Surrogate-model predictions

Q: What does ML-estimated HSE06 give for the Fe(Mo)–W(Mo) pair in molybdenite (MoS₂) in P6₃/mmc?
A: The complex binding energy for neutral pair from neutral constituents (positive if bound) is -0.16 eV.